Estimates for ideal, clean interfaces

Cu(001) deposited on IrO₂(100) (rutile structure); surrogate r²SCAN+rVV10 (remark: this method has passed no lab check, and failed one on pairs that react); work of separation 2.64 J/m²
SrNb₄O₆(001)/MgBe₂N₂(101̄1) interface; surrogate r²SCAN+rVV10 (remark: this method failed a lab check: work of separation); work of separation 1.14 J/m²
AuSn(0001)/BaMg₂As₂(0001) interface; surrogate r²SCAN+rVV10 (remark: this method failed a lab check: work of separation); work of separation 1.66 J/m²
Pnma LaInO3(100) on P42/mnm SnO2(100); surrogate r²SCAN+rVV10; work of separation 2.02 J/m²
Hf(0001) deposited on RhSi(110) (FeSi structure); surrogate r²SCAN+rVV10 (remark: this method has passed no lab check, and failed one on pairs that react); work of separation 3.94 J/m²
R-3m Bi3Se4(0001) on Pnma Co2Si(101); surrogate r²SCAN+rVV10; work of separation 2.13 J/m²
Pm-3m BaMoO3(100) on Cmcm HfGe2(010); surrogate r²SCAN+rVV10; work of separation 2.87 J/m²
P-3m1 Sb2Te(0001) on R-3m B(10-11); surrogate r²SCAN+rVV10 (remark: this method failed a lab check: work of separation); work of separation 1.82 J/m²
ThO₂(111)/BaF₂(111) interface; surrogate r²SCAN+rVV10; work of separation 0.52 J/m²
Pnma SrNbO3(010) on Pm-3m NdZn(100); surrogate r²SCAN+rVV10; work of separation 2.49 J/m²
RuO₂(110)/Au(110) interface; surrogate r²SCAN+rVV10; work of separation 1.41 J/m²
Im-3m Mo(100) on P63/mmc Cd(0001); surrogate r²SCAN+rVV10; work of separation 2.51 J/m²